Estimates, from a fitted model

# ML-estimated average volume per atom [Å³]; ML-estimated melting point [kelvins]; ML-estimated Debye θ [K]; ML-estimated bulk modulus [GPa]
Al6Sr7Rb2F34 = 13.73, 1185, 380, 55
Ba3As6Se8O6 = 24.1, 871, 190, 25
Er3InC = 22.4, 2027, 310, 90
Cu4MnCSeN = 13.34, 1201, 270, 100
SmK3Br6 = 36.6, 938, 140, 13
CsGe4Br11 = 33.9, 440, 120, 11
SnCd5Ce2 = 25.1, 1216, 190, 58
Tb4Si6Rh7 = 16.40, 2125, 370, 150
Al0.1Mn0.9Ni = 12.45, 1565, 410, 130
Zr6BBr12 = 26.2, 1148, 200, 32
CrBC4O5 = 14.99, 941, 370, 38
CuNa2B2O5 = 11.10, 1168, 430, 55
RbYbP2O7 = 15.10, 1483, 350, 52
LaAlSb2 = 28.3, 1453, 250, 62
MgP = 19.67, 1467, 460, 62
FeHfSe3 = 22.0, 1496, 200, 40
BaPd = 30.4, 1215, 160, 36
Pd2LuAl3 = 17.03, 1791, 360, 130
NdLi3As2O8 = 11.91, 1382, 450, 80
Y2Te5O13 = 14.93, 1213, 300, 56
Rb6P3Pt2Cl5O7 = 23.1, 858, 180, 20
Fe9LaGe4 = 14.08, 1477, 370, 120
Ca2Na3SbO6 = 12.59, 1938, 510, 90
CH2As3O2Cl11 = 23.2, 283, 160, 9
Sm2Ca3Sb2WO12 = 14.49, 1545, 360, 90
PSe2.4S0.6 = 27.3, 521, 160, 12
In2Cd2AlKSe7 = 28.4, 1157, 180, 27
Ni9TmB4 = 10.25, 1648, 470, 210
Pbcn Pb2FeO5 = 13.07, 1296, 290, 130
P21/c HoHSeO5 = 12.02, 1068, 360, 77
Br10H7O = 22.4, 265, 120, 8
La5Cu6.08Ni0.25S7O4 = 17.26, 1571, 300, 80